# Predictions of a model fitted to DFT for possibly hypothetical materials (not first-principles results)

EuMn₂I₆ in C2/m was studied in ML-r2SCAN+rVV10, where its energy distance to the next-lowest conduction band with the same spin orientation equals 0.32 eV.
Within ML-r²SCAN, SrScRu in P4/nmm is found to have a predicted E_g^SOC of 0.00 eV.
Within ML-r²SCAN, YNi₄Ge in Cmmm is found to have a C13 of 112 GPa.
Y₂Rh₅N₂Sb in P4/mbm was studied in ML-r²SCAN, where its atomisation energy per atom equals 5.53 eV atom⁻¹.
Within ML-r²SCAN, La2Lu3BeFe3O13 in Ia-3d is found to have a minimum lattice thermal conductivity of 1.28 W m-1 K-1.
Cs₂GeO₂Te in C2/m was studied in ML-r2SCAN+rVV10 shifted to the HSE06 gap, where its direct absorption coefficient at 589 nm equals 0.0 per μm.
Within ML-r2SCAN+rVV10, Sc₂Te₃(001) (Fddd) on a Cu₂O(110) (Pn3̄m) substrate is found to have a dipole potential step across the interface of 0.45 eV.
Within ML-r²SCAN, Te₅TaIr₂ in P4̄m2 is found to have a compressional wave velocity of 2.74 km/s.
Within ML-r2SCAN+rVV10, Rb₃ScNp₂Te₆ in C2/m is found to have a predicted direct band gap of 0.98 eV.
Ge(110) (Fd3̄m) on a BaMgF₄(010) (Cmc2₁) substrate was studied in ML-r2SCAN+rVV10, where its dipole potential step across the interface equals 0.89 eV.
Within ML-r²SCAN, RbEr₂K₃Se₅ in Cmcm is found to have a splitting of the top two valence bands of 0.020 eV.
CsZn₄(AlO₃)(PO₄)₂ in P2₁/m was studied in ML-r²SCAN, where its bandgap (r2SCAN, SOC not included) equals 4.01 eV.
KCa3La3Ag4S10 in Pnma was studied in ML-r2SCAN+rVV10, where its predicted a_V (lowest direct gap) equals 1.57 eV.
Within ML-r2SCAN+U, Ba₄Sr₂Ni₃Te₃O₁₈ in P2₁/c is found to have a magnetization of 0.000 T.
Within ML-r2SCAN shifted to the HSE06 gap, CaCu₂Se₂ in I4/mmm is found to have a n(E ⊥ c) at 589 nm of 3.19.
Within ML-r²SCAN, Ga₂Fe₃Cu₁₂Sb₃ in P4/mmm is found to have a R(450 nm) of 56.8 %.
Sr₉FeCo₂Sb₁₅Rh₃ in C2/m was studied in ML-r²SCAN, where its abs((N_↑ − N_↓)/(N_↑ + N_↓)) at E_F equals 0.2 %.
KLi₅Ta₆O₁₂ in P3̄m1 was studied in ML-r²SCAN, where its Young's modulus (Y) equals 259 GPa.
Within ML-r²SCAN, CaNiAg in P2₁3 is found to have an unscreened Drude ħω_p of 3.18 eV.
Mg₂Rh₃Ga in R3̄m was studied in ML-r²SCAN, where its C11 equals 229 GPa.
Within ML-r²SCAN, K2ScF5 in Pnma (at 300 K) is found to have a lattice component of thermal diffusivity of 0.50 mm²/s.
Within ML-r²SCAN, alpha-copper pyrovanadate (calculated at 300 K) is found to have a cutoff frequency for 50% of the phonon heat transport of 78.5 cm^-1.
Within ML-r2SCAN+rVV10, Ti₅Te₄(110) (I4/m) on an AlSb(110) (F4̄3m) substrate is found to have a shortest nearest-neighbor distance across the interface of 2.72 Å.
Within ML-r2SCAN+rVV10 shifted to the HSE06 gap, Ba₁₁InBi₉ in P2/c is found to have an optical birefringence at 589 nm of 0.38.